Machine-learning estimates, not calculations

Rh2P(100)/hexagonal Si3N4(10-10) interface / ML-r²SCAN+rVV10 (remark: this method failed a lab check: work of separation) / ideal work of separation (W_sep): 3.31 J/m2
ZrRh3(100)/RbCaF3(100) interface / ML-r²SCAN+rVV10 (remark: this method failed a lab check: work of separation) / ideal work of separation (W_sep): 0.92 J/m2
Fd-3m LaRh2(111) on Fm-3m ScB12(111) / ML-r²SCAN+rVV10 / ideal work of separation (W_sep): 4.58 J/m2
Cr(110) on NbB(010) (CrB structure) / ML-r²SCAN+rVV10 (remark: this method has passed no lab check, and failed one on pairs that react) / separation work: 4.07 J/m2
AlB2(0001)/rhombohedral Ga2O3(01-12) interface / ML-r²SCAN+rVV10 (remark: this method failed a lab check: work of separation) / ideal work of separation (W_sep): 2.31 J/m2
Fm-3m Rh(110) on Pm-3m TiRe(111) / ML-r²SCAN+rVV10 / ideal work of separation (W_sep): 6.23 J/m2
TaIr3(100)/Zr3Te(100) interface / ML-r²SCAN+rVV10 / ideal work of separation (W_sep): 4.52 J/m2
K(110) on YVO4(110) (zircon structure) / ML-r²SCAN+rVV10 (remark: this method failed a lab check: a work of adhesion's change between two substrates) / separation work: 0.71 J/m2
Pm-3m TmMg(100) on F-43m GaAs(110) / ML-r²SCAN+rVV10 (remark: this method failed a lab check: work of separation) / ideal work of separation (W_sep): 2.39 J/m2
CuScS2(11-20)/CaO2H2(0001) interface / ML-r²SCAN+rVV10 / ideal work of separation (W_sep): 0.55 J/m2
LaZn5(0001)/MoC(10-10) interface / ML-r²SCAN+rVV10 / ideal work of separation (W_sep): 3.31 J/m2
Pm-3m MgAg(111) on P4/nmm LaCuOS(001) / ML-r²SCAN+rVV10 (remark: this method failed a lab check: work of separation) / ideal work of separation (W_sep): 1.89 J/m2